Estimates from a network trained on simulations for known or invented materials.

Formula  Space group  Method  Electron density-of-states effective mass [m_e]
Ba$_2$Ca$_7$InN$_7$  P1  ML-r²SCAN  0.40
RbNiCl$_3$  Pnma  ML-r2SCAN+U+rVV10  12.8
Ac$_2$TeS$_2$  P$\bar{3}$m1  ML-r2SCAN+rVV10  0.96
Cu$_3$FeO$_3$  Pca2$_1$  ML-r2SCAN+U  3.9
NH$_4$CN$_7$  P2$_1$  ML-r²SCAN  11.1
KNdCl$_4$  P2/c  ML-r2SCAN+rVV10  4.4
Ca$_8$P$_4$OF$_2$  I4/mmm  ML-r2SCAN+rVV10  0.69
SrSnSb$_2$  I$\bar{4}$2d  ML-r2SCAN+rVV10  0.69
Ba$_5$Fe$_5$O$_{14}$  Ama2  ML-r2SCAN+U  3.8
La$_7$Ta$_3$W$_4$O$_{30}$  P$\bar{1}$  ML-r²SCAN  7.5
Tl$_2$PdCl$_6$  P2$_1$/m  ML-r2SCAN+rVV10  1.46
Ca$_3$Zn$_2$Ge$_5$N$_{10}$  P$\bar{1}$  ML-r²SCAN  0.27